Surrogate-model predictions

- monoclinic ZrO2, nearest-neighbour configuration of Mn at an interstitial site and the V_O defect: surrogate HSE06 (remark: shallow levels aren't counted) E_C − ε(+5/+4) 3.66 eV
- C (Fd-3m), As_int [+1], diamond-cubic: surrogate r2SCAN rate-limiting migration barrier 4.52 eV